Output of a DFT surrogate (not simulated directly).

ML-r2SCAN run on Hf3Rh2SiZn3 [P-62m] finished: smallest principal Drude plasma energy ħω_p = 2.47 eV
ML-r2SCAN run on Ti4C3P [R-3m] finished: smallest principal Drude plasma energy ħω_p = 2.20 eV
ML-r2SCAN run on ThSc8Co2C2 [C2221] finished: smallest principal Drude plasma energy ħω_p = 1.11 eV
ML-r2SCAN run on Ca3La10Al3Ga4Au8 [Pnma] finished: smallest principal Drude plasma energy ħω_p = 1.25 eV
ML-r2SCAN run on CaPd4Au4 [I4/mmm] finished: smallest principal Drude plasma energy ħω_p = 4.96 eV
ML-r2SCAN run on Zr7Bi2 [P-62m] finished: smallest principal Drude plasma energy ħω_p = 1.66 eV
ML-r2SCAN run on Ba8CaLa7Al28Si4 [Immm] finished: smallest principal Drude plasma energy ħω_p = 1.18 eV
ML-r2SCAN run on Lu2GaSi7SnGe2 [P3m1] finished: smallest principal Drude plasma energy ħω_p = 1.28 eV